Compound, Functional, Interface energy per unit area [J m⁻²]
interface between VNi2 and Ge(001), ML-r2SCAN meta-GGA, 0.7